# ML estimates (not calculations)

| compound | space group | functional | bare Drude plasma energy [eV] |
|---|---|---|---|
| TaZn₅Ga | P4/mmm, #123 | ML-DFT (r2SCAN) | 5.22 |
| CuOs4B4 | I41/acd | ML-DFT (r2SCAN) | 2.74 |
| Ta₂Rh₃Pt | Cmmm, #65 | ML-DFT (r2SCAN) | 3.88 |
| AgGe₂TeSe₂ | Cmc2₁, #36 | ML-r2SCAN+rVV10 | 2.09 |
| Zr15Sc5Os8 | C2/c | ML-DFT (r2SCAN) | 1.78 |
| TiSiSe4 | P2/m | ML-r2SCAN+rVV10 | 1.78 |
| Ca₂Ir₅Si₄ | Fmmm, #69 | ML-DFT (r2SCAN) | 4.26 |
| Zr₁₀Hg₃Sb₃ | P6̄2m, #189 | ML-DFT (r2SCAN) | 2.27 |
| CaCu₂Ag₃Ge₂ | Immm, #71 | ML-DFT (r2SCAN) | 4.88 |
| HfNb3N6 | P21/m | ML-DFT (r2SCAN) | 1.99 |
| CaHfAs | P4/nmm, #129 | ML-r2SCAN+rVV10 | 3.01 |
| CaSc2Si2 | Pnma | ML-DFT (r2SCAN) | 1.36 |
| YNi₅Sn | P4/mmm, #123 | ML-DFT (r2SCAN) | 3.31 |
| La₄YPt₅ | P4/mmm, #123 | ML-DFT (r2SCAN) | 5.22 |
| CoInCr₄Se₈ | R3m, #160 | ML-DFT (r2SCAN) | 1.17 |
| PdCu₅Pt₆ | Immm, #71 | ML-DFT (r2SCAN) | 5.19 |
| Ba₃Au₂Tl₉ | Immm, #71 | ML-DFT (r2SCAN) | 3.32 |
| ordered Sc₃In₀.₂₅Al₀.₇₅ | P4/mmm, #123 | ML-DFT (r2SCAN) | 2.52 |
| HfTi₃Si₂Ge₂ | Pm, #6 | ML-DFT (r2SCAN) | 2.36 |
| Hf₃Zn₂Au₃ | P6₃/mcm, #193 | ML-DFT (r2SCAN) | 2.63 |
| Sr₃AlGa₂ | P4/mmm, #123 | ML-DFT (r2SCAN) | 5.15 |
| Mg₃InGa₃ | C2/m, #12 | ML-DFT (r2SCAN) | 4.91 |
| CScPt₄In₂ | P6̄m2, #187 | ML-DFT (r2SCAN) | 4.42 |
| CaLa₄Ge₄Ir₂Rh₄O | P1̄, #2 | ML-DFT (r2SCAN) | 2.25 |
| Lu12Sn3As2PPd6 | Amm2 | ML-DFT (r2SCAN) | 2.39 |
| SrLaPt2Zn2 | P-3m1 | ML-DFT (r2SCAN) | 4.38 |
| Sb2MgPd4Al | R-3m | ML-DFT (r2SCAN) | 5.28 |
| thulium (Tm) | Cmme, #67 | ML-DFT (r2SCAN) | 3.39 |
| SrGaAl₂ | C2/c, #15 | ML-DFT (r2SCAN) | 3.61 |
| LiMn₃Cu₂Pd₈Au₁₅ | Amm2, #38 | ML-DFT (r2SCAN) | 5.36 |
| Ti₉Zn₂SnN₃ | Pm3̄m, #221 | ML-DFT (r2SCAN) | 2.21 |
| Sr4La2PdRh | P21 | ML-DFT (r2SCAN) | 1.65 |